Estimates for ideal, clean interfaces

According to ML-r2SCAN+rVV10, C2/c Ta6S(001) on R-3m Sr2NI(0001) (remark: this method failed a lab check: work of separation) has a work of separation of 0.6 J/m². At the ML-r2SCAN+rVV10 level, Sr3V2O8(01-12) on top of rhombohedral LaAlO3(10-14) shows a work of separation of 1.2 J/m². At the ML-r2SCAN+rVV10 level, Fm-3m Pd(111) on Ama2 Sr2GeSe4(100) (remark: this method failed a lab check: work of separation) shows a work of separation of 1.17 J/m². At the ML-r2SCAN+rVV10 level, BaZnOS(110) on top of ScPdSb(110) shows a work of separation of 1.58 J/m². According to ML-r2SCAN+rVV10, Hf2Si(101) on top of Cs(110) has a work of separation of 0.7 J/m². According to ML-r2SCAN+rVV10, WN(0001) on top of BiI3(01-12) (remark: this method failed a lab check: work of separation) has a work of separation of 1.43 J/m². At the ML-r2SCAN+rVV10 level, Fe(100) on top of LaLuO3(001) (remark: this method failed a lab check: work of separation) shows a work of separation of 1.6 J/m². According to ML-r2SCAN+rVV10, AgAuF4(110) on top of BeTe(110) has a work of separation of 0.82 J/m².